ML-HSE06 gives KSmZnAs6 (P-31c) (remark: 4f levels left out) a predicted band gap E_g of 1.05 eV.
ML-HSE06 gives CrCu3Si8P12 (P1) a predicted band gap E_g of 0.58 eV.
ML-HSE06 predicts that CuMg(RaH4)2 (P21/c) has a predicted band gap E_g of 2.85 eV.
ML-GW (G₀W₀@r2SCAN) gives Mg2Ag2ZrS5 (C2/m) a predicted band gap E_g of 1.46 eV.
ML-HSE06 predicts that Sr5BeTa36O96 (Pm) has a predicted band gap E_g of 4.37 eV.
ML-HSE06 predicts that ZrPdPtO6 (P21) has a predicted band gap E_g of 1.89 eV.
ML-HSE06 predicts that Bi21O24N5 (R32) has a predicted band gap E_g of 2.52 eV.
ML-HSE06 gives CuNiMnS4 (Imma) a predicted band gap E_g of 0.00 eV.
ML-DD-r2SCANH with spin-orbit coupling predicts that V3PtBr3I4 (P3m1) has a predicted band gap E_g of 2.15 eV.
ML-GW (G₀W₀@HSE06) predicts that Fe2GaGeN (P21/m) has a predicted band gap E_g of 0.30 eV.
ML-HSE06 gives KSc(SeO3)2 (Pnma) a predicted band gap E_g of 5.56 eV.
ML-HSE06 gives MgHg2TeSe2 (Cmc21) a predicted band gap E_g of 1.10 eV.